# A fitted model's guesses

When the (131) surface plane of LiAc4AuO8 (No. 65) is calculated with ML-r2SCAN, the estimated electronic band gap of the surface is 1.69 eV. We ran ML-r2SCAN+rVV10 on the (100) surface plane of Ba3Ge4Se (No. 141) and found that its estimated electronic band gap of the surface is 0.81 eV.